{"formula": "rhombohedral Ga2O3 (0001)/cubic Li3Sb (100)", "xc": "ML-r2SCAN+rVV10", "interface dipole [eV]": 0.86}
{"formula": "Au3Al21U49Sr", "sg": "R3m", "xc": "ML-r2SCAN", "resistivity times mean free path along best axis [×10⁻¹⁶ Ω m²]": 26.5}
{"formula": "potassium metagallate", "sg": "Cmcm", "xc": "ML-r2SCAN", "bulk over shear modulus": 2.17}
{"formula": "HgKF3", "sg": "Pnma", "xc": "ML-r2SCAN + spin-orbit coupling", "valence spin splitting [meV]": 0.00}
{"formula": "Cr2ScMnS6", "sg": "R3", "xc": "ML-r2SCAN", "elastic constant (C13) [GPa]": 66}
{"formula": "IrC3H9I", "sg": "P2_1/m", "xc": "ML-r2SCAN+rVV10", "distance to the next conduction band [eV]": 0.07}
{"formula": "amorphous Sb31Te49Ga20", "xc": "ML-r2SCAN+rVV10", "remark": "a learned potential made the glass", "mean coordination": 3.0}
{"formula": "Mg2AgY2", "sg": "C2/m", "xc": "ML-r2SCAN", "interband ε2 (0.75 eV)": 53}